Estimated by a model fitted to DFT

Q: What does ML-predicted r²SCAN+rVV10 give for the orthorhombic PtGe2(010)/tetragonal TiAlN2(001) [rock salt (100)] interface?
A: The work of separation (WoS) is 2.01 J/m2.

Q: What does ML-predicted r²SCAN+rVV10 give for the rhombohedral Pt2Te3(0001)/trigonal Pd3P2S8(0001) interface (remark: this method failed a lab check: work of separation)?
A: The work of separation (WoS) is 0.16 J/m2.

Task: estimate the ML-predicted r²SCAN+rVV10 result for the tetragonal BaTiO3(110)/orthorhombic Bi2GeO5(110) interface.
Answer: work of separation (WoS) 1.32 J/m2

Task: estimate the ML-predicted r²SCAN+rVV10 result for the orthorhombic ZrGe(110)/orthorhombic CoGe2(201) interface.
Answer: work of separation (WoS) 2.33 J/m2